Surrogate-model predictions

compound & method & remark & result \\
\hline
MnTiO$_3$(0001)/SiO$_2$(101) [I-42d] interface & ML-r2SCAN+rVV10 & - & work of separation (WoS) 2.07 J m-2 \\
Fm-3m YP(100) on P63/mmc Ru2B3(10-12) & ML-r2SCAN+rVV10 & - & work of separation (WoS) 2.24 J m-2 \\
BaZrO$_3$(110)/CsCl(110) interface & ML-r2SCAN+rVV10 & - & work of separation (WoS) 0.81 J m-2 \\
rock salt-type KBr(110) with a Cu$_3$Au(111) overlayer & ML-r2SCAN+rVV10 & this method failed a lab check: a work of adhesion's change between two substrates & interfacial cleavage energy 0.49 J m-2 \\
Ta$_6$S(10-1)/cubic BN(110) interface & ML-r2SCAN+rVV10 & this method failed a lab check: work of separation & work of separation (WoS) 2.13 J m-2 \\
Ta$_2$N(10-10)/Co$_2$Si(100) interface & ML-r2SCAN+rVV10 & - & work of separation (WoS) 5.35 J m-2 \\
R-3m PtCoO2(0001) on Pnma Sr2Ge(010) & ML-r2SCAN+rVV10 & this method failed a lab check: work of separation & work of separation (WoS) 3.82 J m-2 \\
IrGe$_4$(0001)/Zr(10-10) interface & ML-r2SCAN+rVV10 & - & work of separation (WoS) 4 J m-2 \\
Pm-3m HfRu(110) on Fm-3m TiC(100) & ML-r2SCAN+rVV10 & - & work of separation (WoS) 3.38 J m-2 \\
Ho(0001)/TaGe$_2$(0001) interface & ML-r2SCAN+rVV10 & - & work of separation (WoS) 3.22 J m-2 \\
Cmcm TiSi2(010) on Fm-3m Li3Sb(100) & ML-r2SCAN+rVV10 & this method failed a lab check: work of separation & work of separation (WoS) 1.4 J m-2 \\
VP(10-10)/YZn(100) interface & ML-r2SCAN+rVV10 & - & work of separation (WoS) 2.87 J m-2 \\
cubic GeTe(111)/ZnAl$_2$S$_4$(111) interface & ML-r2SCAN+rVV10 & - & work of separation (WoS) 0.91 J m-2 \\
TiSi-terminated Mn5Si3-type Ti$_5$Si$_3$(0001) with a K(110) overlayer & ML-r2SCAN+rVV10 & this method has passed no lab check, and failed one on pairs that react & interfacial cleavage energy 0.97 J m-2 \\
TiCoSb(110)/t-HfO$_2$(100) interface & ML-r2SCAN+rVV10 & - & work of separation (WoS) 1.63 J m-2 \\
SmRh(100)/Sc$_3$InN(110) interface & ML-r2SCAN+rVV10 & - & work of separation (WoS) 3.16 J m-2 \\
Li(111)/Mg$_4$Nb$_2$O$_9$(0001) interface & ML-r2SCAN+rVV10 & this method failed a lab check: work of separation & work of separation (WoS) 1.5 J m-2 \\
SnS$_2$(0001)/tetragonal GeO$_2$(110) interface & ML-r2SCAN+rVV10 & - & work of separation (WoS) 0.25 J m-2 \\
ThTe(110)/Cu$_3$NbSe$_4$(110) interface & ML-r2SCAN+rVV10 & this method failed a lab check: work of separation & work of separation (WoS) 1.21 J m-2 \\
Fe(110) on BaWO4(001) (scheelite structure) & ML-r2SCAN+rVV10 & this method failed a lab check: a work of adhesion's change between two substrates & interfacial cleavage energy 1.07 J m-2 \\
4H SiC(10-10)/BaNiO3(11-20) (P63/mmc) stack & ML-r2SCAN+rVV10 & - & work of separation (WoS) 2.85 J m-2 \\
paratellurite-type TeO$_2$(101) with a NiAl(110) overlayer & ML-r2SCAN+rVV10 & this method failed a lab check: a work of adhesion's change between two substrates & interfacial cleavage energy 0.88 J m-2 \\
cubic NbN(100)/Ta$_2$C(01-11) interface & ML-r2SCAN+rVV10 & - & work of separation (WoS) 3.18 J m-2 \\
Mg(0001)/ZrTe(10-11) interface & ML-r2SCAN+rVV10 & - & work of separation (WoS) 1.44 J m-2 \\
CuAl(11-2)/TiPtSn(110) interface & ML-r2SCAN+rVV10 & this method failed a lab check: work of separation & work of separation (WoS) 2.84 J m-2 \\
Bi$_2$Te$_3$(0001)/Tb$_2$O$_2$Te(101) interface & ML-r2SCAN+rVV10 & - & work of separation (WoS) 0.43 J m-2 \\
Pm-3m PaIr3(111) on Fddd Ag2SO4(001) & ML-r2SCAN+rVV10 & this method failed a lab check: work of separation & work of separation (WoS) 2.24 J m-2 \\
MoC(10-11)/FePt(101) interface & ML-r2SCAN+rVV10 & - & work of separation (WoS) 3.45 J m-2 \\
Fm-3m LaMg3(111) on Pm-3m PrCd(111) & ML-r2SCAN+rVV10 & - & work of separation (WoS) 2.11 J m-2 \\
Al(111)/ZrRh$_3$(100) interface & ML-r2SCAN+rVV10 & - & work of separation (WoS) 5.27 J m-2 \\
HoTl(111)/Pt(100) interface & ML-r2SCAN+rVV10 & - & work of separation (WoS) 4.61 J m-2 \\
ZrRh$_3$(111)/Ba$_5$Nb$_4$O$_{15}$(0001) interface & ML-r2SCAN+rVV10 & this method failed a lab check: work of separation & work of separation (WoS) 1.52 J m-2 \\